ML-r2SCAN predicts that cubic Hf3Zr5Co6Sn3 (Fm-3m) has a modulus of rigidity of 71 GPa.
ML-r2SCAN+rVV10 with HSE06 band edges predicts that Ga (010) on Al2SiO5 (101) has an electron barrier height of 2.80 eV.
ML-r2SCAN+rVV10 with HSE06 band edges predicts that Cu3Au (111) on PbF2 (110) has an electron barrier height of 2.53 eV.
ML-r2SCAN with hybrid band edges predicts that a NbYO4/In2AsP gate stack (remark: a learned potential made the glass; this method failed a lab check) has a conduction-band offset ΔEc (NbYO4 relative to In2AsP) of 2.15 eV.
ML-r2SCAN with HSE06's shift gives Se0.75Ag0.16Te0.09 glass (remark: a learned potential made the glass; this method failed a lab check) a predicted Eg (Tauc) of 0.73 eV.
ML-r2SCAN predicts that orthorhombic NbSi (Cmmm) has a modulus of rigidity of 99 GPa.
ML-r2SCAN predicts that orthorhombic YbBi2S4 (101) (Pnma) (from the bulk band edges) has an ionization potential of 4.30 eV.
ML-r2SCAN gives one gold and one tin atom with their lattice sites swapped in orthorhombic Au3Sn (Cmcm) (charge: 0) an energy cost of swapping two nearby atoms of 0.61 eV.
ML-r2SCAN predicts that cubic ZrNiFeBi (F-43m) has a plasma energy of 2.83 eV.
ML-r2SCAN predicts that the (001) surface of GaAsTe (Pnma) has an ionization potential of 5.10 eV.
ML-r2SCAN predicts that the NiSi2/CdS (0001) metal-semiconductor junction has a specific interface energy γi of 0.79 J m-2.
ML-r2SCAN predicts that the (010) surface of Y2RhZn3 (Pbcn) has a DFT-r2SCAN adsorption energy of atomic hydrogen of -0.75 eV.
ML-r2SCAN predicts that the (201) surface of Ni2SiTe3 (P42/mnm) has an E_surf of 0.24 J m-2.
ML-r2SCAN with HSE06 band edges gives La replacing Ca in orthorhombic Ca2AgBiTe4 (Fmm2) (remark: further charges may be stable) an ε(1+/0) − Ev of 0.89 eV.
ML-rev-vdW-DF2 predicts that cubic RbSe (I-43d) has an E_f of -0.91 eV atom⁻¹.
ML-PBEsol+U predicts that CaFeF4 (P-43m) has a total (electronic + ionic) dielectric constant of 9.2.
ML-HSE06 gives orthorhombic CaGe3Te4 (110) (Pmn21) (from the bulk band edges) an ionization potential of 4.79 eV.
ML-r2SCAN+rVV10 predicts that amorphous Fe oxide (remark: a learned potential made the glass) has an energy of formation ΔEf of -1.96 eV atom⁻¹.
ML-r2SCAN gives orthorhombic SrGa2Se3S (110) (Ama2) an ionization potential of 6.34 eV.
ML-r2SCAN gives crystalline Hf3WC4 on amorphous HfO2 (remark: a learned potential made the glass; this method failed a lab check) a Φm,eff of 3.96 eV.
ML-r2SCAN predicts that the (110) surface of ScHf6Cl8 (Fm-3m) has a work function Φ of 3.45 eV.
ML-r2SCAN predicts that tetragonal YCoC (103) (P42/mmc) has a work function Φ of 3.39 eV.
ML-r2SCAN+rVV10 predicts that HfSe3 (101) on top of c-BN (110) (remark: this method failed a lab check) has a work of separation (WoS) of 0.27 J m-2.
ML-r2SCAN gives hexagonal ScAu11 (P6/mmm) a predicted energy band gap of 0.00 eV.